glassy tantalum silicon scandium oxide (Ta0.8Si0.15Sc0.05O2.375) / ML-r2SCAN meta-GGA (remark: a learned potential made the glass) / predicted electronic band gap taking tail states into account 3.68 eV
cubic CoSi(111)/tetragonal FePt(101) / ML-r2SCAN+rVV10 (remark: this method failed a lab check) / work of separation W_sep 3.95 J/m2
AuIn5S8 (F-43m) / ML-HSE06 hybrid DFT / predicted Eg 0.43 eV
NASICON-type NaTi2As3O12, V_O^{0}, O-rich / ML-r2SCAN meta-GGA / defect formation energy 2.27 eV
VN on CdSe(10-10) / ML-r2SCAN meta-GGA / interfacial energy per unit area (γ_int) 0.62 J/m2
Ag (P63/mmc), dilute Sn solute / ML-r2SCAN meta-GGA / impurity solution energy relative to its pure element 0.04 eV
melt-quenched amorphous Fe-Y-Co-B (22 at.% Y, 14 at.% Co and 8 at.% B, balance Fe) / ML-r2SCAN meta-GGA (remark: a learned potential made the glass) / energy of formation 0.06 eV per atom
cubic Be3N2, beryllium vacancy diffusion, ion charge: 2, path: the easiest / ML-r2SCAN on a learned potential's paths / migration barrier 1.08 eV